Estimates, from a fitted model

Columns: ML-estimated band gap [electron-volts]; ML-estimated Debye temperature θ_D [kelvin]; ML-estimated electronic permittivity; ML-estimated formation enthalpy [eV atom⁻¹]
K2Ti3O7: 3.37 498 3.90 -3.06
Sr2ZnSe3: 2.80 240 5.4 -1.79
H4AuC2O2N3: 3.24 211 3.23 -0.27
Fe4CCl6O: 3.05 224 3.54 -0.98
Rb1.84K0.16Te: 2.74 123 3.34 -1.19
K0.9LaTl0.1S2: 3.33 251 4.66 -2.09
Ca3AsSe0.2S3.8Cl (P6_3mc, No. 186): 2.76 296 4.69 -1.77
LiVCuS4: 0.84 276 7.7 -0.85
Rb2HgS2(H2O)2: 2.88 171 3.18 -0.93
KTa3Te2O11.94Si0.06: 4.00 324 4.18 -2.39
BaTi0.94Bi0.06S3: 0.36 278 9.8 -1.86
SmCd4B3O10: 3.72 368 3.40 -2.28
Sn3Ho2(TaS4)4: 1.18 249 9.7 -1.18
Sc0.2In0.8N: 1.75 414 6.2 -0.47
Pb0.97In0.03Se: 0.26 165 22.8 -0.50
Ca2SrCrO6: 1.98 410 3.89 -2.77
NiSbS3: 1.01 250 10.5 -0.37
K0.1Cs0.9PrZnTe3: 1.78 145 6.3 -1.26
BaCuLiGeS4: 2.71 301 5.1 -1.22
LiInCu3S4: 1.77 296 6.1 -0.66
MgTiMoBrN3: 1.24 421 7.9 -1.14
SeC5BO7: 4.13 247 2.64 -1.00
Bi2Br2SO11: 3.92 238 4.00 -0.67
Ca2BeGe2O7: 5.57 425 3.00 -2.72